Approximate values from a learned model for materials that may not exist (not calculations)

Calculations on orthorhombic CsVO5Ru (P212121) with ML-r2SCAN+U and HSE06 yield an electronic permittivity of 4.3. Calculations on C6H8N2O4S (P21/m) with ML-r2SCAN meta-GGA yield an electronic permittivity by r2SCAN of 2.8.